Properties predicted by machine learning for real and hypothetical materials:

VMg3Cl8 (R-3m)
functional: ML-r2SCAN+U+rVV10
electron effective mass me* along the c direction: 8 m₀

K2NiF4 (I4/mmm)
functional: ML-r2SCAN+U
electron effective mass me* along the c direction: 10 m₀

Mo2MnBaO8 (P-3m1)
functional: ML-DFT (r2SCAN)
electron effective mass me* along the c direction: 13 m₀

AuPbCsS2 (Pcca)
functional: ML-r2SCAN+rVV10
electron effective mass me* along the c direction: 0.5 m₀

AlTb3S6 (Pnnm)
functional: ML-DFT (r2SCAN)
electron effective mass me* along the c direction: 0.4 m₀

Na3Ba3Sb2P (P-62m)
functional: ML-r2SCAN+rVV10
electron effective mass me* along the c direction: 0.28 m₀

CuZnSr3N3 (P2_1/m)
functional: ML-DFT (r2SCAN)
electron effective mass me* along the c direction: 0.9 m₀

LiTiPO4 (Cmcm)
functional: ML-r2SCAN+U
electron effective mass me* along the c direction: 1.8 m₀

SrB2C2 (I4/mcm)
functional: ML-DFT (r2SCAN)
electron effective mass me* along the c direction: 0.8 m₀

Ag7Te4Mo3AsO20 (R32)
functional: ML-DFT (r2SCAN)
electron effective mass me* along the c direction: 4 m₀

Mg5Na2RbAsSeS8 (P-1)
functional: ML-r2SCAN+rVV10
electron effective mass me* along the c direction: 0.9 m₀

B12H18 (R-3)
functional: ML-r2SCAN+rVV10
electron effective mass me* along the c direction: 1.9 m₀

KBa2Na2CuO10 (Cmcm)
functional: ML-DFT (r2SCAN)
electron effective mass me* along the c direction: 5 m₀

CaRb6Cl8 (R-3)
functional: ML-r2SCAN+rVV10
electron effective mass me* along the c direction: 0.5 m₀

Fr4Br3Cl (P-1)
functional: ML-r2SCAN+rVV10
electron effective mass me* along the c direction: 0.4 m₀

SbGa2TaO8 (Cmmm)
functional: ML-DFT (r2SCAN)
electron effective mass me* along the c direction: 0.3 m₀

Au3CuS2 (R-3m)
functional: ML-r2SCAN+rVV10
electron effective mass me* along the c direction: 0.3 m₀

SiS4 (P-4c2)
functional: ML-DFT (r2SCAN)
electron effective mass me* along the c direction: 1.3 m₀

ZrInSbO6 (P-31c)
functional: ML-DFT (r2SCAN)
electron effective mass me* along the c direction: 0.4 m₀

Ba3As2Se8 (P21/c)
functional: ML-r2SCAN+rVV10
electron effective mass me* along the c direction: 0.5 m₀

Mo2RaF8 (Immm)
functional: ML-r2SCAN+U
electron effective mass me* along the c direction: 2.6 m₀

SnAlF5 (Immm)
functional: ML-DFT (r2SCAN)
electron effective mass me* along the c direction: 3 m₀

GdRbI4 (R3c)
functional: ML-r2SCAN+rVV10
electron effective mass me* along the c direction: 35 m₀

BaK2SiTe4 (P-42_1c)
functional: ML-r2SCAN+rVV10
electron effective mass me* along the c direction: 0.5 m₀